Q: What does ML-r2SCAN+rVV10 with HSE06 band edges give for Pb(111) on SrO-ended SrTiO3(001) (cubic perovskite structure)?
A: The electron barrier is 1.23 eV.